# Learned estimates of DFT results for known or invented materials (not simulated directly)

ML-r2SCAN+rVV10 run on In₃Sn₂Bi₂ (Immm) finished: Q_LSP (−ε′/ε″) at 633 nm = 1.13
ML-r2SCAN meta-GGA run on Pd₅GaSi (P4/mmm) finished: Q_LSP (−ε′/ε″) at 633 nm = 0.17
ML-r2SCAN meta-GGA run on Au4AlSn5 (C2/m) finished: Q_LSP (−ε′/ε″) at 633 nm = 0.73
ML-r2SCAN meta-GGA run on Mg₁₂Zn₃Ga₁₀Ag₆Sn₅ (Immm) finished: Q_LSP (−ε′/ε″) at 633 nm = 0.59
ML-r2SCAN meta-GGA run on Fe2LiN (Cmcm) finished: Q_LSP (−ε′/ε″) at 633 nm = 0.06
ML-r2SCAN meta-GGA run on Sr₂Rh₃Ga₄Bi (P4̄m2) finished: Q_LSP (−ε′/ε″) at 633 nm = 0.37
ML-r2SCAN meta-GGA run on Mg2Cu3Ga2 (C2/m) finished: Q_LSP (−ε′/ε″) at 633 nm = 0.51
ML-r2SCAN+rVV10 run on Ca2S (R-3m) finished: Q_LSP (−ε′/ε″) at 633 nm = 0.48